Machine-learning estimates.

Mg2Sc2Cu4Si8Ir3 (space group #166) by ML-r2SCAN → N(E_F) including spin-orbit coupling 0.294 per eV per atom
potassium indium scandium sulfide (K3In2ScS6) (space group #12) by ML-r²SCAN+rVV10 → magnetic moment 0.000 Bohr magnetons per atom
Ca-Ga-Zn compound CaGaZn3 (space group #11) by ML-r2SCAN → interband ε_2 at 5 eV 4.57
In2CrMn2Sc12MgAs6 (space group #59) by ML-r2SCAN → interband ε_2 at 2 eV 15.1
Rb4Li8Cu3Rh2Cl24 (space group P2) by ML-r²SCAN+rVV10 → hole density-of-states effective mass 6.2 m₀
Y-Rh-Pt-Bi compound Y2RhPt3Bi4 (space group #115) by ML-r2SCAN → resistivity × MFP along the best axis 18.4 ×10⁻¹⁶ Ω m²
silver nickel fluoride (Ag6NiF12) (space group #8) by ML-r²SCAN+U → Fermi velocity v_F (rms) 0.83 ×10⁵ m/s
La-Pd-Sc-Ga compound La2PdSc3Ga2 (space group #156) by ML-r2SCAN → smallest principal value of unscreened ħω_p 1.64 eV